Estimates for ideal, clean interfaces

- R-3m HgIn(10-14) grown on P-3m1 SnS₂(0001): ML-r2SCAN+rVV10 (remark: this method failed a lab check: work of separation) ideal work of separation 0.5 J m-2
- P6/mmm TiB₂(10-12) grown on Pnma AlO₂H(100): ML-r2SCAN+rVV10 (remark: this method failed a lab check: work of separation) ideal work of separation 1.01 J m-2
- P6₃/mmc BaNiO₃(10-10) grown on R-3m RbTmS₂(10-14): ML-r2SCAN+rVV10 ideal work of separation 0.58 J m-2
- Fm-3m AgCl(100) grown on P2₁/c Ba₂TiO₄(001): ML-r2SCAN+rVV10 ideal work of separation 0.87 J m-2
- Cmcm YSi(010) grown on I4/mmm Mn₂Au(001): ML-r2SCAN+rVV10 ideal work of separation 2.29 J m-2
- P4/nmm ZrS(001) on Cmcm InI(010): ML-r2SCAN+rVV10 (remark: this method failed a lab check: work of separation) ideal work of separation 0.4 J m-2
- Pnma PtGe(001) grown on Fm-3m Rh₂P(100): ML-r2SCAN+rVV10 ideal work of separation 3.99 J m-2
- Im-3m Mo(100) grown on Pm-3m NbRh₃(110): ML-r2SCAN+rVV10 ideal work of separation 5.15 J m-2